SrCo2As2 in P4/nmm was studied in ML-r2SCAN, where its lowest plasmon energy equals 16.4 eV. Within ML-r2SCAN, LaPdCoP2 in P4/nmm is found to have a lowest plasmon energy of 16.9 eV. Within ML-r2SCAN, ScSnO2 in R-3m is found to have a lowest plasmon energy of 4.6 eV. Within ML-r2SCAN, FeIr8C in P6/mmm is found to have a lowest plasmon energy of 19.4 eV.